Predictions of a model fitted to DFT for known or invented materials (not simulated directly).

Calculations on melt-quenched amorphous Si–Hf–Ti–O (24.7 at.% Si, 5.7 at.% Hf, 3 at.% Ti and 66.7 at.% O) with ML-r2SCAN with HSE06's shift (remark: a learned potential made the glass; this method failed a lab check) yield a predicted band gap energy by the Tauc method of 4.84 eV. With ML-r2SCAN+rVV10, we obtain for Fr<sub>2</sub>CsBiCl<sub>6</sub> [C2/m, no. 12] a predicted bandgap of 4.24 eV. Calculations on monoclinic alumina (100) on tetragonal AgLaOS (001) with ML-r2SCAN+rVV10 (remark: this method failed a lab check) yield a work of separation (WoS) of 0.62 J/m2. With ML-r2SCAN on a learned potential's paths, we obtain for Ni migration by the interstitial mechanism in Al3Fe10Ni9Pt4 [C2/m] (path: the easiest) an E<sub>mig</sub> of 0.46 eV.